Crystal & Space group & Case & Functional & Remark & Result \\
\hline
LiU$_{2}$Be$_{4}$Ag$_{3}$S$_{12}$ & No. 2 & - & ML-r²SCAN & - & hole mass 1.80 m_e \\
HfVAl$_{2}$O$_{7}$ & No. 5 & - & ML-r²SCAN+U & - & electron effective mass 5.8 m_e \\
Ba$_{2}$Rh$_{6}$GaP & No. 12 & - & ML-r²SCAN & - & plasma frequency 2.27 eV \\
Li (110)/La-terminated La$_{2}$SiO$_{5}$ (010) & - & - & ML-r²SCAN+rVV10 with HSE06 band edges & - & electron barrier 1.18 eV \\
In$_{3}$Mg/amorphous ZrO$_{2}$ interface & - & - & ML-r²SCAN & a learned potential made the glass; this method failed a lab check & effective work function 3.68 eV \\
amorphous Lu$_{0.8}$Hf$_{0.2}$O$_{1.6}$/4H-SiC insulator-semiconductor interface & - & - & ML-r²SCAN with hybrid band edges & a learned potential made the glass; this method failed a lab check & electron barrier 0.19 eV \\
melt-quenched amorphous Ge$_{0.4}$Si$_{0.27}$P$_{0.17}$B$_{0.16}$O$_{2}$ & - & - & ML-r²SCAN+rVV10 & a learned potential made the glass & Young's modulus 50.2 GPa \\
Sc8Zn3Si3Te2P8 & P-3m1 & - & ML-r²SCAN & - & estimated band gap 0.00 eV \\
melt-quenched amorphous aluminum silicon tantalum oxynitride (Al$_{0.42}$Si$_{0.32}$Ta$_{0.26}$O$_{1.349}$N$_{0.381}$) & - & - & ML-r²SCAN & a learned potential made the glass & formation energy -2.52 eV/atom \\
Ag$_{2}$BeSnSe$_{4}$ & No. 121 & Pb substitutional on Be (Pb$_{Be}$) & ML-r²SCAN+rVV10 with HSE06 band edges & further charges may be stable & transition level above valence band (0/-1) 0.75 eV \\
crystalline MoZr/amorphous HfO$_{2}$ interface, interfacial oxygen 4.5 nm⁻² & - & - & ML-r²SCAN & a learned potential made the glass; this method failed a lab check & effective work function 3.70 eV \\
Pd$_{3}$P contact to AlP (110) & - & - & ML-r²SCAN & - & interface energy 0.66 J/m² \\